Estimates from a network trained on simulations (not calculations)

With ML-r2SCAN+rVV10 on a learned potential's paths, we obtain for Sb migration by the vacancy mechanism in SbBi (space group P-3m1) (path: the easiest) an activation energy for migration of 0.9 eV.

With ML-HSE06 on a learned potential's paths, we obtain for Te vacancy migration in Ra₃BeTl₂Te₂O₆ (space group Pnma, #62) (ion charge: -2, path: the easiest) an activation energy for migration of 1.0 eV.

With ML-HSE06 on a learned potential's paths, we obtain for Ac vacancy migration in Ac₅Cr₂O₁₂ (space group C2, #5) (ion charge: 3, path: the easiest) an activation energy for migration of 2.0 eV.

With ML-HSE06 on a learned potential's paths, we obtain for P vacancy migration in Ba₃P₂O₂S₆ (space group P3̄m1, #164) (ion charge: 3, path: the easiest) an activation energy for migration of 1.3 eV.

Calculations on O vacancy migration in AlGaO₃ (space group Pnma, #62) (ion charge: -2, path: the easiest) with ML-HSE06 on a learned potential's paths yield an activation energy for migration of 1.3 eV.

With ML-r2SCAN on a learned potential's paths, we obtain for Ag vacancy migration in Ag₂B₂TeS₃ (space group C2, #5) (ion charge: 1, path: the easiest) an activation energy for migration of 0.2 eV.

With ML-r2SCAN on a learned potential's paths, we obtain for Mg migration by the vacancy mechanism in Nd3MgAlS7 (space group P63) (charge: 2, path: the easiest) an activation energy for migration of 1.4 eV.

Calculations on Au migration by the vacancy mechanism in Ca6AuGa5 (space group Cmmm) (path: the easiest) with ML-r2SCAN on a learned potential's paths yield an activation energy for migration of 1.4 eV.

Calculations on Mg interstitial migration in ordered Mg₀.₂₅Zn₀.₇₅Se (space group P4̄3m, #215) (ion charge: 2, path: the easiest) with ML-HSE06 on a learned potential's paths yield an activation energy for migration of 0.8 eV.

With ML-HSE06 on a learned potential's paths, we obtain for Sr vacancy migration in strontium carbonate (space group Pnma, #62) (ion charge: 2, path: the easiest) an activation energy for migration of 1.3 eV.

Calculations on Ba interstitial migration in tI32-BaGe₃ (path: the easiest) with ML-r2SCAN on a learned potential's paths yield an activation energy for migration of 0.3 eV.

With ML-r2SCAN on a learned potential's paths, we obtain for N vacancy migration in B₃NO₆ (space group C2, #5) (ion charge: 2, path: the easiest) an activation energy for migration of 1.6 eV.

With ML-r2SCAN on a learned potential's paths, we obtain for Be migration by the interstitial mechanism in BeS (space group P63mc) (charge: 2, path: the easiest) an activation energy for migration of 0.6 eV.

With ML-HSE06 on a learned potential's paths, we obtain for O migration by the vacancy mechanism in Ca4Ta2O9 (space group P-3c1) (charge: -2, path: the easiest) an activation energy for migration of 1.0 eV.

Calculations on Zn migration by the interstitial mechanism in ZrZn2SiO6 (space group P63mc) (charge: 2, path: the easiest) with ML-HSE06 on a learned potential's paths yield an activation energy for migration of 0.8 eV.

Calculations on O vacancy migration in Gd₂Cr₃O₁₂ (space group C2/c, #15) (ion charge: -2, path: the easiest) with ML-HSE06 on a learned potential's paths yield an activation energy for migration of 0.7 eV.

Calculations on Pa vacancy migration in PaVSiO₆ (space group P312, #149) (ion charge: 1, path: the easiest) with ML-HSE06 on a learned potential's paths yield an activation energy for migration of 3.3 eV.

With ML-r2SCAN+rVV10 on a learned potential's paths, we obtain for Tl migration by the vacancy mechanism in TlCd5F11 (space group C2/m) (charge: 1, path: the easiest) an activation energy for migration of 1.4 eV.

Calculations on O vacancy migration in Sr₈ZrTi₇O₂₄ (space group I4mm, #107) (ion charge: -2, path: the easiest) with ML-r2SCAN on a learned potential's paths yield an activation energy for migration of 0.6 eV.

With ML-HSE06 on a learned potential's paths, we obtain for O vacancy migration in reedmergnerite (NaSi₃BO₈) (ion charge: -2, path: the easiest) an activation energy for migration of 1.0 eV.

With ML-r2SCAN on a learned potential's paths, we obtain for Mg migration by the vacancy mechanism in K2MgB2P7 (space group P4/mbm) (charge: 2, path: the easiest) an activation energy for migration of 1.4 eV.

With ML-HSE06 on a learned potential's paths, we obtain for Sr vacancy migration in Sr₂TiO₅ (space group Pnma, #62) (ion charge: 2, path: the easiest) an activation energy for migration of 1.2 eV.

Calculations on Ba vacancy migration in barium disilicide (space group Pnma, #62) (path: the easiest) with ML-r2SCAN on a learned potential's paths yield an activation energy for migration of 1.1 eV.

Calculations on Ra migration by the vacancy mechanism in Ra2AmNbO6 (space group Fm-3m) (charge: 2, path: the easiest) with ML-r2SCAN on a learned potential's paths yield an activation energy for migration of 3.1 eV.

Calculations on C interstitial migration in ordered Hf₀.₄Zr₀.₆C (space group Fm3̄m, #225) (path: the easiest) with ML-r2SCAN on a learned potential's paths yield an activation energy for migration of 0.7 eV.

With ML-r2SCAN+rVV10 on a learned potential's paths, we obtain for Ag interstitial migration in Mg₂In₅AgTe₁₀ (space group Pnma, #62) (ion charge: 1, path: the easiest) an activation energy for migration of 0.3 eV.

Calculations on Pa vacancy migration in Pa₂BeB₁₀ (space group Cmmm, #65) (path: the easiest) with ML-r2SCAN on a learned potential's paths yield an activation energy for migration of 4.3 eV.

Calculations on Zn migration by the interstitial mechanism in ZnGa2SnAs4 (space group I-42m) (charge: 2, path: the easiest) with ML-HSE06 on a learned potential's paths yield an activation energy for migration of 0.7 eV.

With ML-r2SCAN+rVV10 on a learned potential's paths, we obtain for Bi vacancy migration in Lu₂Al₂SiBi₂S₇ (space group P2₁, #4) (ion charge: 2, path: the easiest) an activation energy for migration of 0.9 eV.

With ML-r2SCAN on a learned potential's paths, we obtain for Sr interstitial migration in Sr₃WN₄ (space group Pmn2₁, #31) (ion charge: 2, path: the easiest) an activation energy for migration of 0.5 eV.

With ML-r2SCAN on a learned potential's paths, we obtain for N vacancy migration in Hf₆ZnNiN₄ (space group R3̄, #148) (path: the easiest) an activation energy for migration of 2.9 eV.

With ML-r2SCAN+rVV10 on a learned potential's paths, we obtain for S vacancy migration in palladium disulfide (space group P3̄m1, #164) (path: the easiest) an activation energy for migration of 1.3 eV.